Estimates, from a fitted model

For each compound: ML-estimated bulk modulus [GPa]; ML-estimated rigidity modulus [GPa]; ML-estimated formation enthalpy [eV atom⁻¹]; ML-estimated characteristic Debye temperature [K]
CaV2TeO8 is 59 29.4 -2.30 357
FeO0.2Sb0.8 is 90 49.7 -0.26 308
Gd2SeBr4 (C2/c) is 33.9 15.8 -2.14 169
Ni2AsHO5 is 94 46.9 -1.37 451
Hf3SiC2 is 197 134 -0.99 461
Pd0.9Pt0.1S2 is 44.3 27.3 -0.28 253
Y3S4 is 89 35.7 -2.36 330
FeO4 is 11.4 8.4 -0.49 224
In0.87Bi0.13 is 39.5 7.9 -0.05 110
ScCd0.5Ge1.5 is 84 45.4 -0.58 328
C3K is 26.6 12.7 0.11 282
Sm2Pt2Pb is 100 35.3 -1.00 193
Sn2Se is 38.6 17.8 -0.29 189
Mn(ClO3)2 (P21, No. 4) is 14.3 10.4 -0.42 242
CsO3 is 15.9 6.2 -0.68 152
HoNbTe4 is 38.3 21.9 -0.88 178
PrGeCl is 63 32.8 -1.70 273
Co2GePdSeO7 is 76 33.6 -1.26 353
CeMo4Sb12 is 95 54 -0.24 268
Al9CdFe2 is 104 58 -0.19 455
RbAlSO is 43.4 21.5 -2.23 293
Ca(BrO3)2 is 30.0 17.4 -0.78 280
TiNaF5 is 28.6 18.8 -3.43 340
YFeAsO0.95F0.05 is 100 49.7 -1.98 340